Estimates, from a fitted model

For each compound: ML-estimated second-order elastic constant C44 [GPa]; ML-estimated Young modulus [gigapascals]
Cd<sub>3</sub>MoAu<sub>6</sub>F<sub>30</sub>: 11.6, 26.4
Lu2Te2S4O19: 30.9, 64
Hf<sub>0.77</sub>Y<sub>0.23</sub>O<sub>1.909</sub>: 85, 243
Cs2GeBr6 (Fm-3m): 7.9, 15.2
TiCO4 (I41/amd): 34.5, 128
RbNaF<sub>2</sub>: 14.5, 48.4
Si3WO8: 42.6, 113
LuNi<sub>2</sub>Ge<sub>2</sub>C (I4/mmm, tetragonal): 55, 155